Machine-learning estimates, not calculations

{"compound": "trigonal SiTe2(01-11)/cubic ThN(100)", "method": "surrogate r²SCAN+rVV10", "W_sep [J/m^2]": 1.97}
{"compound": "Y(0001) bonded to ZrSiO4(101) (zircon type)", "method": "surrogate r²SCAN+rVV10", "remark": "this method failed a lab check: a work of adhesion's change between two substrates", "W_sep [J/m^2]": 2.2}
{"compound": "orthorhombic GdAlO3(110)/hexagonal GaS(0001)", "method": "surrogate r²SCAN+rVV10", "W_sep [J/m^2]": 0.43}
{"compound": "CsCl-type YAg(100)/hexagonal YCu5(10-10)", "method": "surrogate r²SCAN+rVV10", "W_sep [J/m^2]": 3.01}
{"compound": "Pu2C3-type Y2C3(100)/body-centered cubic V(100)", "method": "surrogate r²SCAN+rVV10", "W_sep [J/m^2]": 3.11}
{"compound": "cubic TiC(100)/tetragonal FeGa3(101)", "method": "surrogate r²SCAN+rVV10", "remark": "this method failed a lab check: work of separation", "W_sep [J/m^2]": 2.13}
{"compound": "fcc Cu(111)/face-centered cubic Pd(110)", "method": "surrogate r²SCAN+rVV10", "W_sep [J/m^2]": 3.46}
{"compound": "hexagonal Ta2GaC(0001)/hexagonal Pt2B(0001)", "method": "surrogate r²SCAN+rVV10", "W_sep [J/m^2]": 5.33}
{"compound": "Fm-3m Al(100) on P63/mmc Tc(10-10)", "method": "surrogate r²SCAN+rVV10", "W_sep [J/m^2]": 4.24}
{"compound": "rhombohedral Sb(0001)/cubic ScPt3(111)", "method": "surrogate r²SCAN+rVV10", "W_sep [J/m^2]": 1.79}
{"compound": "tetragonal Sr4As2O(001)/rhombohedral BaTiF6(11-20)", "method": "surrogate r²SCAN+rVV10", "W_sep [J/m^2]": 0.48}
{"compound": "Ag(001) bonded to Y2Si2O7(110) (thortveitite type)", "method": "surrogate r²SCAN+rVV10", "remark": "this method failed a lab check: a work of adhesion's change between two substrates", "W_sep [J/m^2]": 0.74}